single-layer GeSe contacted by As (01-12) by ML-r²SCAN+rVV10 -> ideal work of separation (unrelaxed) 0.4 J m-2
single-layer MoSSe (Se side down) contacted by Pb (111) by ML-r²SCAN+rVV10 -> ideal work of separation (unrelaxed) 0.4 J m-2
single-layer ZrS2 contacted by Co (0001) by ML-r²SCAN+rVV10 -> ideal work of separation (unrelaxed) 1.4 J m-2
single-layer α-In2Se3 (tetrahedral In down) contacted by Td-MoTe2 by ML-r²SCAN+rVV10 -> ideal work of separation (unrelaxed) 0.2 J m-2